Machine-learning estimates for materials that may not exist (not calculations):

With ML-r2SCAN+rVV10 with HSE06 band edges, we obtain for the ruthenium (0001)/molybdenum trioxide (100) interface an electron barrier of 0.40 eV.